Output of a DFT surrogate (not first-principles results)

Calculations on zinc in an interstitial position (Zn_{i}) in Ba2Ag2Te3 (space group R-3m, rhombohedral) with an ML model of the study of a defect (r2SCAN, against HSE06's band edges) (remark: further charges may be stable) yield a ΔEf of the defect at midgap under optimal growth conditions for its formation of 1.97 eV. With ML-r2SCAN with HSE06 band edges, we obtain for iron in an interstitial position (Fe_{i}) in Si (space group Cmcm, orthorhombic) (in the growth environment that most promotes this defect) (remark: further charges may be stable) a formation energy with the Fermi level at midgap of 2.54 eV. With ML-r2SCAN with HSE06 band edges, we obtain for tin on the boron site (SnB) in BP (space group F-43m, cubic) (in the growth environment that most promotes this defect) (remark: further charges may be stable) a formation energy with the Fermi level at midgap of 3.31 eV. Calculations on Al on Si's site in Cd2SnSiAs4 (space group I-4) with an ML model of the study of a defect (r2SCAN+rVV10, against HSE06's band edges) (remark: further charges may be stable) yield a ΔEf of the defect at midgap under optimal growth conditions for its formation of 0.25 eV. Calculations on bromine on the sulfur site (BrS) in Cu2CdSnSe2S2 (space group C2, monoclinic) (in the growth environment that most promotes this defect) with ML-r2SCAN with HSE06 band edges (remark: further charges may be stable) yield a formation energy with the Fermi level at midgap of 0.65 eV. Calculations on calcium on the potassium site (CaK) in KHF2 (space group I4/mcm, tetragonal) (in the growth environment that most promotes this defect) with ML-r2SCAN with HSE06 band edges (remark: further charges may be stable) yield a formation energy with the Fermi level at midgap of 0.43 eV. Calculations on boron in an interstitial position (B_{i}) in MgZnS2 (space group Pmc21, orthorhombic) (in the growth environment that most promotes this defect) with ML-r2SCAN with HSE06 band edges (remark: further charges may be stable) yield a formation energy with the Fermi level at midgap of 3.83 eV. With an ML model of the study of a defect (r2SCAN, against HSE06's band edges), we obtain for N on Te's site in Mg3ZnTe4 (space group Pmn21) (remark: further charges may be stable) a ΔEf of the defect at midgap under optimal growth conditions for its formation of 1.44 eV. Calculations on interstitial H in Hf5Mn2Se3O20 (space group I-4) with an ML model of the study of a defect (r2SCAN, against HSE06's band edges) (remark: further charges may be stable) yield a ΔEf of the defect at midgap under optimal growth conditions for its formation of 0.91 eV. With ML-r2SCAN+rVV10 with HSE06 band edges, we obtain for interstitial H in Ba2CaAl2As4 (space group C2/m) (in the growth that favours it most) (remark: further charges may be stable) a formation energy with the Fermi level at midgap of 1.09 eV. With ML-r2SCAN with HSE06 band edges, we obtain for barium on the potassium site (BaK) in trigonal K2GeF6 (in the growth environment that most promotes this defect) (remark: further charges may be stable) a formation energy with the Fermi level at midgap of -0.92 eV. With ML-r2SCAN with HSE06 band edges, we obtain for arsenic on the germanium site (AsGe) in BaGe(PO4)2 (space group C2/m, monoclinic) (in the growth environment that most promotes this defect) (remark: further charges may be stable) a formation energy with the Fermi level at midgap of 0.75 eV. With ML-r2SCAN with HSE06 band edges, we obtain for a mercury-on-tin antisite (HgSn) in Ag2HgSnS4 (space group Pc, monoclinic) (in the growth environment that most promotes this defect) (remark: further charges may be stable) a formation energy with the Fermi level at midgap of 1.54 eV. With ML-r2SCAN+rVV10 with HSE06 band edges, we obtain for O on Cd's site in Cd2OS (space group P-4m2) (in the growth that favours it most) (remark: further charges may be stable) a formation energy with the Fermi level at midgap of 2.84 eV. With an ML model of the study of a defect (r2SCAN+rVV10, against HSE06's band edges), we obtain for fluorine in an interstitial position (F_{i}) in AgCuInGaTe4 (space group I-4, tetragonal) (remark: further charges may be stable) a ΔEf of the defect at midgap under optimal growth conditions for its formation of 0.88 eV. With an ML model of the study of a defect (r2SCAN+rVV10, against HSE06's band edges), we obtain for hydrogen in an interstitial position (H_{i}) in AgMg2InSe4 (space group Cm, monoclinic) (remark: further charges may be stable) a ΔEf of the defect at midgap under optimal growth conditions for its formation of 1.20 eV.